Neural-network predictions for real and hypothetical materials (not first-principles results)

compound & method & remark & unrelaxed work of separation [J/m²] \\
\hline
crystalline V$_3$AlN$_4$/a-HfO$_2$ & ML-DFT-r2SCAN & a learned potential made the glass & 1.98 \\
Re$_3$Hf/a-SiO$_2$ & ML-DFT-r2SCAN & a learned potential made the glass & 2.36 \\
crystalline Cr$_3$W/a-HfO$_2$ & ML-DFT-r2SCAN & a learned potential made the glass & 3.09 \\
LaTi/a-HfO$_2$ & ML-DFT-r2SCAN & a learned potential made the glass & 3.21 \\
Cd/a-Al$_2$O$_3$ & ML-DFT-r2SCAN & a learned potential made the glass & 0.45 \\
largely disordered PtSr/a-HfO$_2$, interfacial oxygen 7 nm⁻² & ML-DFT-r2SCAN & a learned potential made the glass & 3.09 \\
Ir$_3$Cd/a-ZrO$_2$ & ML-DFT-r2SCAN & a learned potential made the glass & 1.27 \\
AuHf/a-SiO$_2$ & ML-DFT-r2SCAN & a learned potential made the glass & 1.50 \\